Estimates, from a fitted model

For each compound: ML-estimated formation enthalpy per atom [eV per atom]; ML-estimated modulus of compression [gigapascals]; ML-estimated point of fusion [K]
Tl3Si is 0.13 35.8 572
Tl₃AuPb₃Br₃Cl₉ is -1.01 20.1 582
Sc4Pr is -0.12 48.4 1457
NaCs₂LaF₆ is -3.59 33.3 1152
PdPt2 is -0.01 258 1896
Ti5Al3 (P63/mcm) is -0.36 113 1779
HRhO₂ (Pnma) is -1.02 172 1348
V2Te5 is -0.33 37.3 1038
Ti₂CoS is -0.93 149 1742
KYCl₄ is -2.52 19.2 904
MgO₁₃Se₆ (R3̄) is -1.08 35.4 689
H9N5 is -0.08 11.4 253
cerium(IV) germanate (CeGeO₄) is -2.84 171 1779
SbHg₃ is 0.00 36.6 427
Sn2Au2O7 is -1.02 140 1336
H₂PtO₂ is -0.73 72 794